Surrogate-model predictions

alpha-quartz silicon dioxide, Ga–C complex (Ga_Si–Cᵢ) by estimated HSE06 => binding energy of the complex for Ga_Si (q = -1) + Cᵢ (q = -2) ⇌ (Ga_Si-Cᵢ) (q = -3) (isolated defects minus complex) -1.09 eV
molybdenite (molybdenum(IV) sulfide) [P6₃/mmc], F–La complex (F_S–La_Mo) by estimated HSE06 => binding energy of the complex for F_S (q = 0) + La_Mo (q = -1) ⇌ (F_S-La_Mo) (q = -1) (isolated defects minus complex) 1.13 eV
diamond-cubic elemental silicon, interstitial Ti diffusion, q = +2 by ML-predicted r2SCAN => migration barrier 1.5 eV
monoclinic hafnium dioxide, Mn–N complex (Mn_Hf–N_O) by estimated HSE06 => binding energy of the complex for Mn_Hf (q = 0) + N_O (q = +1) ⇌ (Mn_Hf-N_O) (q = +1) (isolated defects minus complex) 1.56 eV
C-type yttrium(III) oxide, Be-on-Y substitution adjacent to interstitial vanadium by ML-estimated HSE06 (remark: shallow levels aren't counted) => (3+/2+) CTL below the CBM 5.37 eV
zinc-blende gallium(III) arsenide, Hf–O complex (Hf_Ga–Oᵢ) by ML-predicted HSE06 => binding energy of the complex for Hf_Ga (q = +1) + Oᵢ (q = 0) ⇌ (Hf_Ga-Oᵢ) (q = +1) (isolated defects minus complex) 0.36 eV
rutile germanium oxide, interstitial Co diffusion, q = +3 by ML-estimated r2SCAN => migration barrier 2.05 eV
Si2N2O [Cmc21], Re on Si's site next to Se on N's site by surrogate HSE06 => binding energy of the complex for Re_Si (q = 0) + Se_N (q = +1) ⇌ (Re_Si-Se_N) (q = +1) (isolated defects minus complex) 0.63 eV
cuprite dicopper oxide, interstitial Ru diffusion, q = +3 by estimated HSE06 => migration barrier 1.31 eV
α-aluminium oxide [R3̄c], Mg–Se complex (Mg_Al–Se_O) by ML-HSE06 (remark: shallow levels aren't counted) => (4+/2+) CTL above the VBM 0.51 eV
bixbyite indium sesquioxide, Be–Zn complex (Be_In–Zn_In) by ML-estimated HSE06 => binding energy of the complex for Be_In (q = +1) + Zn_In (q = +1) ⇌ (Be_In-Zn_In) (q = +2) (isolated defects minus complex) 0.83 eV
wurtzite GaN [P63mc], O on N's site next to interstitial Fe by estimated HSE06 (remark: shallow levels aren't counted) => (3+/2+) CTL above the VBM 0.16 eV